Values estimated by a neural network for possibly hypothetical materials (not simulated directly).

Task: estimate the ML-HSE06 result for the (100) surface of Eu2GeB2O8 [Pbcn] (from the bulk band edges).
Answer: IP 8.05 eV

Q: What does ML-r²SCAN give for a (10-110) slab of AgRhS2 [R-3m, #166] (from the bulk band edges)?
A: The IP is 5.59 eV.

Q: What does ML-r²SCAN give for the (331) surface of Rb2SiF6 [Fm-3m] (from the bulk band edges)?
A: The IP is 8.84 eV.

Q: What does ML-HSE06 give for a (10-11) slab of CaHf2O6 [P-31m, #162] (from the bulk band edges)?
A: The IP is 7.82 eV.

Q: What does ML-r²SCAN give for a (11-20) slab of LaScO3 (lanthanum scandium oxide) [R-3c, #167] (from the bulk band edges)?
A: The IP is 6.21 eV.

Q: What does ML-HSE06 give for a (100) slab of Ga5O12Tl3 [Ia-3d, #230] (from the bulk band edges)?
A: The IP is 8.04 eV.

Task: estimate the ML-HSE06 result for a (110) slab of Li5O5Ta [C2/m, #12] (from the bulk band edges).
Answer: IP 6.53 eV

Task: estimate the ML-HSE06 result for a (110) slab of Be2F8Hf [P-4n2, #118] (from the bulk band edges).
Answer: IP 12.04 eV

Q: What does ML-HSE06 give for a (0001) slab of B2Se4Sn [P6_3mc, #186] (from the bulk band edges)?
A: The IP is 5.13 eV.

Task: estimate the ML-r²SCAN result for a (100) slab of Cu2O2Sr [I4_1/amd, #141] (from the bulk band edges).
Answer: IP 3.64 eV

Task: estimate the ML-r²SCAN result for a (211) slab of Al2O5Pb2 [Pbam, #55] (from the bulk band edges).
Answer: IP 5.75 eV

Task: estimate the ML-HSE06 result for the (100) surface of LiZrS4 [C2/m] (from the bulk band edges).
Answer: IP 6.12 eV